| crystal | symmetry | functional | remark | highest zone-center phonon frequency [cm⁻¹] |
|---|---|---|---|---|
| V$_4$In$_2$Co$_5$As$_6$P | No. 82 | ML-r2SCAN | without LO-TO splitting | 381 |